Surrogate-model predictions

compound & method & remark & result \\
\hline
film of orthorhombic KCuO$_2$ (110) on cubic Li$_2$O (111) & ML-r²SCAN+rVV10 & - & ideal work of separation (W$_{sep}$) 0.57 J m⁻² \\
film of tetragonal PtS (100) on cubic SrF$_2$ (111) & ML-r²SCAN+rVV10 & - & ideal work of separation (W$_{sep}$) 0.59 J m⁻² \\
film of cubic SrPd$_2$ (100) on orthorhombic Bi$_2$TeO$_5$ (100) & ML-r²SCAN+rVV10 & this method failed a lab check: work of separation & ideal work of separation (W$_{sep}$) 1.26 J m⁻² \\
film of hexagonal CaIn$_2$P$_2$ (10$\bar{1}$0) on tetragonal LaOF (100) & ML-r²SCAN+rVV10 & - & ideal work of separation (W$_{sep}$) 0.68 J m⁻² \\
film of cubic Co$_2$MnSn (100) on cubic Co$_2$FeAl (110) & ML-r²SCAN+rVV10 & - & ideal work of separation (W$_{sep}$) 4.42 J m⁻² \\
P21/c MoO2(10-1) on R-3 ZnPdF6(0001) & ML-r²SCAN+rVV10 & this method failed a lab check: work of separation & ideal work of separation (W$_{sep}$) 1.01 J m⁻² \\
film of hexagonal Ti$_2$GaN (0001) on SiO$_2$ (001) (I$\bar{4}$2d) & ML-r²SCAN+rVV10 & this method failed a lab check: work of separation & ideal work of separation (W$_{sep}$) 3.02 J m⁻² \\
film of orthorhombic AgCu$_2$PS$_4$ (010) on tetragonal ZrO$_2$ (101) & ML-r²SCAN+rVV10 & - & ideal work of separation (W$_{sep}$) 0.7 J m⁻² \\
film of cubic VH$_2$ (111) on cubic AgCl (100) & ML-r²SCAN+rVV10 & this method failed a lab check: work of separation & ideal work of separation (W$_{sep}$) 0.71 J m⁻² \\
P4/nmm LaCuOS(102) on P-3m1 Mg3Sb2(0001) & ML-r²SCAN+rVV10 & - & ideal work of separation (W$_{sep}$) 0.99 J m⁻² \\
film of cubic ZnSe (110) on orthorhombic InI (010) & ML-r²SCAN+rVV10 & - & ideal work of separation (W$_{sep}$) 0.28 J m⁻² \\
film of tetragonal TiSb$_2$ (110) on cubic Pd (111) & ML-r²SCAN+rVV10 & - & ideal work of separation (W$_{sep}$) 3.41 J m⁻² \\
film of cubic ScPd$_3$ (110) on monoclinic ZrMo$_2$O$_8$ (001) & ML-r²SCAN+rVV10 & this method failed a lab check: work of separation & ideal work of separation (W$_{sep}$) 1.83 J m⁻² \\
film of tetragonal Nb$_5$Te$_4$ (110) on cubic LuRh$_2$ (100) & ML-r²SCAN+rVV10 & - & ideal work of separation (W$_{sep}$) 1.89 J m⁻² \\
Au (001) on top of Ga$_2$O$_3$ (11$\bar{2}$0) (corundum structure) & ML-r²SCAN+rVV10 & this method failed a lab check: a work of adhesion's change between two substrates & separation work 0.88 J m⁻² \\
film of cubic Co$_2$FeAl (111) on monoclinic PbTi$_3$O$_7$ (001) & ML-r²SCAN+rVV10 & this method failed a lab check: work of separation & ideal work of separation (W$_{sep}$) 2.25 J m⁻² \\
film of tetragonal Ti$_2$N (110) on trigonal SrMg$_2$N$_2$ (0001) & ML-r²SCAN+rVV10 & this method failed a lab check: work of separation & ideal work of separation (W$_{sep}$) 2.66 J m⁻² \\
film of cubic Th (111) on TaN (10$\bar{1}$1) (P$\bar{6}$2m) & ML-r²SCAN+rVV10 & - & ideal work of separation (W$_{sep}$) 3.34 J m⁻² \\
Fm-3m Pd(100) on Cmcm TaB(010) & ML-r²SCAN+rVV10 & - & ideal work of separation (W$_{sep}$) 5.36 J m⁻² \\
film of hexagonal Nb$_5$N$_6$ (10$\bar{1}$0) on orthorhombic ZrSi$_2$ (001) & ML-r²SCAN+rVV10 & - & ideal work of separation (W$_{sep}$) 2.79 J m⁻² \\
Pm-3m RuAl(111) on Pa-3 PdAs2(111) & ML-r²SCAN+rVV10 & - & ideal work of separation (W$_{sep}$) 4.26 J m⁻² \\
film of monoclinic ZrMo$_2$O$_8$ (20$\bar{1}$) on rhombohedral YI$_3$ (0001) & ML-r²SCAN+rVV10 & - & ideal work of separation (W$_{sep}$) 0.26 J m⁻² \\
film of tetragonal ZnF$_2$ (100) on cubic ThO$_2$ (110) & ML-r²SCAN+rVV10 & - & ideal work of separation (W$_{sep}$) 0.83 J m⁻² \\
film of cubic YbHg (100) on hexagonal MoTe$_2$ (0001) & ML-r²SCAN+rVV10 & this method failed a lab check: work of separation & ideal work of separation (W$_{sep}$) 1.24 J m⁻² \\
film of cubic NbRh$_3$ (111) on cubic ZrB$_{12}$ (111) & ML-r²SCAN+rVV10 & - & ideal work of separation (W$_{sep}$) 5.86 J m⁻² \\
P6/mmm SrAg5(0001) on P63/mmc Zr(10-11) & ML-r²SCAN+rVV10 & - & ideal work of separation (W$_{sep}$) 2.65 J m⁻² \\
Pb (111) on top of HfSi$_2$ (111) (C49 structure) & ML-r²SCAN+rVV10 & this method has passed no lab check, and failed one on pairs that react & separation work 1.19 J m⁻² \\
Pnma YF3(111) on C2/m As2Te3(001) & ML-r²SCAN+rVV10 & - & ideal work of separation (W$_{sep}$) 0.37 J m⁻² \\
P4/mmm MnIr(112) on Pna21 CdP2(100) & ML-r²SCAN+rVV10 & this method failed a lab check: work of separation & ideal work of separation (W$_{sep}$) 2.13 J m⁻² \\
film of cubic BN (110) on orthorhombic MgGeN$_2$ (010) & ML-r²SCAN+rVV10 & - & ideal work of separation (W$_{sep}$) 1.34 J m⁻² \\
Pm-3m NdB6(111) on R-3m LiRhO2(0001) & ML-r²SCAN+rVV10 & this method failed a lab check: work of separation & ideal work of separation (W$_{sep}$) 1.22 J m⁻² \\
Pt$_3$Sn (111) on top of Si-terminated W$_5$Si$_3$ (110) (W5Si3 structure) & ML-r²SCAN+rVV10 & this method has passed no lab check, and failed one on pairs that react & separation work 2.91 J m⁻² \\